Formula & Symmetry & Functional & Elastic constant (C13) [GPa] \\
\hline
SrMg9Zn2Au & P63mc & ML-r²SCAN & 24 \\